Machine-learning estimates, not calculations

ML-r²SCAN+rVV10 gives a MoSe2 (0001)/ZrS2 (0001) junction a work of separation per unit area of 0.33 J/m2.
ML-r²SCAN+rVV10 predicts that a Mo3Ge (100)/BeSe (100) junction (remark: this method failed a lab check: work of separation) has a work of separation per unit area of 2.21 J/m2.
ML-r²SCAN+rVV10 predicts that a Nb (110)/ZrRu (110) junction has a work of separation per unit area of 4.9 J/m2.
ML-r²SCAN+rVV10 gives a FePt (001)/BaMoO3 (100) junction a work of separation per unit area of 2.94 J/m2.
ML-r²SCAN+rVV10 predicts that a BaSb2O6 (10-12)/NaMgF3 (101) junction has a work of separation per unit area of 0.9 J/m2.
ML-r²SCAN+rVV10 predicts that a Hf (10-11)/TiO2 (100) (P42/mnm) junction (remark: this method failed a lab check: work of separation) has a work of separation per unit area of 2.93 J/m2.
ML-r²SCAN+rVV10 gives a cubic TaN (100)/PaAs (100) junction a work of separation per unit area of 1.83 J/m2.
ML-r²SCAN+rVV10 predicts that I4/m Zr5Te4(100) on Fd-3m Bi2Sn2O7(110) (remark: this method failed a lab check: work of separation) has a work of separation per unit area of 1.78 J/m2.